Estimated by a model fitted to DFT

[ML-predicted r²SCAN+rVV10] Pt(111) deposited on Ti-terminated Ti5Si3(0001) (Mn5Si3 structure) (remark: this method has passed no lab check, and failed one on pairs that react): interfacial cleavage energy = 5.46 J m-2
[ML-predicted r²SCAN+rVV10] hexagonal Ti5Si3(0001) with a delafossite PtCoO2(0001) overlayer: work of separation (WoS) = 6.57 J m-2
[ML-predicted r²SCAN+rVV10] Sb(0001) on MgWO4(010) (wolframite structure) (remark: this method failed a lab check: a work of adhesion's change between two substrates): interfacial cleavage energy = 0.31 J m-2
[ML-predicted r²SCAN+rVV10] cubic Rb2PtCl6(111) with a hexagonal Ho(0001) overlayer (remark: this method failed a lab check: work of separation): work of separation (WoS) = 2.08 J m-2
[ML-predicted r²SCAN+rVV10] Pd(001) on TiAl-ended Ti3AlN(111) (antiperovskite structure) (remark: this method has passed no lab check, and failed one on pairs that react): interfacial cleavage energy = 5.22 J m-2
[ML-predicted r²SCAN+rVV10] P63/mmc LiNbO2(0001) on R-3m YOF(0001): work of separation (WoS) = 0.6 J m-2
[ML-predicted r²SCAN+rVV10] orthorhombic Li2PdO2(011) with a rhombohedral Ti8C5(01-15) overlayer (remark: this method failed a lab check: work of separation): work of separation (WoS) = 2.75 J m-2
[ML-predicted r²SCAN+rVV10] α-Pt2Si(101) with a bcc Mo(110) overlayer: work of separation (WoS) = 3.85 J m-2
[ML-predicted r²SCAN+rVV10] monoclinic Nb2O5(100) with an orthorhombic ZrSi(001) overlayer (remark: this method failed a lab check: work of separation): work of separation (WoS) = 2.12 J m-2
[ML-predicted r²SCAN+rVV10] trigonal CaSb2O6(11-20) with a CaCu5-type ThIr5(10-10) overlayer (remark: this method failed a lab check: work of separation): work of separation (WoS) = 3.6 J m-2
[ML-predicted r²SCAN+rVV10] R-3c AlF3(01-12) on P41212 SiO2(100): work of separation (WoS) = 1.93 J m-2
[ML-predicted r²SCAN+rVV10] cubic C(100) with a rhombohedral MoB2(10-11) overlayer (remark: this method failed a lab check: work of separation): work of separation (WoS) = 5.57 J m-2
[ML-predicted r²SCAN+rVV10] Immm Nb3B4(101) on Fm-3m CdF2(111) (remark: this method failed a lab check: work of separation): work of separation (WoS) = 1.94 J m-2
[ML-predicted r²SCAN+rVV10] fcc Rh(110) with an orthorhombic YSi(001) overlayer: work of separation (WoS) = 4.12 J m-2
[ML-predicted r²SCAN+rVV10] R-3m NaYS2(10-14) on P4/nmm CaHCl(001): work of separation (WoS) = 0.62 J m-2
[ML-predicted r²SCAN+rVV10] R3m GeTe(11-20) on Pnnm InS(101): work of separation (WoS) = 0.44 J m-2